Estimated by a model fitted to DFT

Calculations on V8N (110) with an Ag2F (01-11) overlayer with ML-estimated r²SCAN+rVV10 yield a W_sep of 3.5 J m-2.

Calculations on NdBO3 (011) with a Ti2O (10-10) overlayer with ML-estimated r²SCAN+rVV10 (remark: this method failed a lab check: work of separation) yield a W_sep of 2.3 J m-2.

With ML-estimated r²SCAN+rVV10, we obtain for CaZrO3 (100) with a ZrTe3 (10-1) overlayer (remark: this method failed a lab check: work of separation) a W_sep of 0.9 J m-2.

Calculations on BaGeF6 (01-12) with a ZnV2O6 (201) overlayer with ML-estimated r²SCAN+rVV10 yield a W_sep of 0.7 J m-2.

With ML-estimated r²SCAN+rVV10, we obtain for NaBr (110) with a SnF3 (100) overlayer a W_sep of 0.5 J m-2.

With ML-estimated r²SCAN+rVV10, we obtain for Ir (100) with an Y2BiO2 (001) overlayer a W_sep of 4.2 J m-2.

Calculations on Cu2HgGeS4 (110) with a TlInSe2 (100) overlayer with ML-estimated r²SCAN+rVV10 yield a W_sep of 0.3 J m-2.

With ML-estimated r²SCAN+rVV10, we obtain for MoSe2 (0001) with a BeS (111)B overlayer a W_sep of 0.5 J m-2.

Calculations on Mg2GeO4 (110) with a tetragonal BaTiO3 (110) overlayer with ML-estimated r²SCAN+rVV10 yield a W_sep of 2.9 J m-2.

Calculations on InF3 (10-11) with a SnS (100) overlayer with ML-estimated r²SCAN+rVV10 yield a W_sep of 0.5 J m-2.

Calculations on P63/mmc Lu(0001) on Fddd Ag2SO4(001) with ML-estimated r²SCAN+rVV10 (remark: this method failed a lab check: work of separation) yield a W_sep of 3.3 J m-2.

Calculations on I4/mmm In(110) on Pm-3n Mo3Ge(100) with ML-estimated r²SCAN+rVV10 yield a W_sep of 2.7 J m-2.

Calculations on the Rh (001)–MoC (10−11) interface with ML-estimated r²SCAN+rVV10 (remark: this method has passed no lab check, and failed one on pairs that react) yield a W_sep of 5.2 J m-2.

With ML-estimated r²SCAN+rVV10, we obtain for KO (111) with a SrMg2N2 (0001) overlayer a W_sep of 0.3 J m-2.

Calculations on SrTiO3 (100) with a Pd3Sn (110) overlayer with ML-estimated r²SCAN+rVV10 (remark: this method failed a lab check: work of separation) yield a W_sep of 1.5 J m-2.

With ML-estimated r²SCAN+rVV10, we obtain for P63/mmc Ti3SiC2(0001) on P6/mmm ThIr5(0001) a W_sep of 6.4 J m-2.

Calculations on the Al (111)–ReO3 (110) interface with ML-estimated r²SCAN+rVV10 (remark: this method has passed no lab check, and failed one on pairs that react) yield a W_sep of 2.1 J m-2.

With ML-estimated r²SCAN+rVV10, we obtain for CdO (100) with a NaTlO2 (10-14) overlayer a W_sep of 1.5 J m-2.

Calculations on Fm-3m Th(110) on P4/nmm CaHCl(001) with ML-estimated r²SCAN+rVV10 (remark: this method failed a lab check: work of separation) yield a W_sep of 0.3 J m-2.

Calculations on cubic CdSe (111)A with a TaNi3 (100) overlayer with ML-estimated r²SCAN+rVV10 (remark: this method failed a lab check: work of separation) yield a W_sep of 1.6 J m-2.

With ML-estimated r²SCAN+rVV10, we obtain for R-3m LiPb(11-20) on P42/mnm V8N(100) a W_sep of 2.4 J m-2.

With ML-estimated r²SCAN+rVV10, we obtain for LiZn (100) with a NiB (010) overlayer a W_sep of 2.9 J m-2.

Calculations on SnO2 (110) with a Ni (111) overlayer with ML-estimated r²SCAN+rVV10 (remark: this method failed a lab check: work of separation) yield a W_sep of 1.7 J m-2.

Calculations on TmAu (110) with an YSi (001) overlayer with ML-estimated r²SCAN+rVV10 yield a W_sep of 2 J m-2.

Calculations on BeSiN2 (010) with a MnF2 (100) overlayer with ML-estimated r²SCAN+rVV10 yield a W_sep of 1.5 J m-2.

Calculations on La2BiO2 (103) with an Y5Si3 (10-10) overlayer with ML-estimated r²SCAN+rVV10 yield a W_sep of 1.7 J m-2.

Calculations on hexagonal C (0001) with a ZrSiSe (001) overlayer with ML-estimated r²SCAN+rVV10 yield a W_sep of 0.3 J m-2.

Calculations on SrSnO3 (001) with a PaIr3 (110) overlayer with ML-estimated r²SCAN+rVV10 (remark: this method failed a lab check: work of separation) yield a W_sep of 2.9 J m-2.

With ML-estimated r²SCAN+rVV10, we obtain for NbSi2 (10-10) with a Pt5Se4 (001) overlayer a W_sep of 2.8 J m-2.

Calculations on LaCuO2 (01-12) with a Sr3Sn2O7 (100) overlayer with ML-estimated r²SCAN+rVV10 yield a W_sep of 0.9 J m-2.

Calculations on Cmcm ZrSi(001) on Fm-3m SrO(100) with ML-estimated r²SCAN+rVV10 (remark: this method failed a lab check: work of separation) yield a W_sep of 1.1 J m-2.

Calculations on Al(111) on TaN(110) (rock salt structure) with ML-estimated r²SCAN+rVV10 (remark: this method has passed no lab check, and failed one on pairs that react) yield a W_sep of 3.4 J m-2.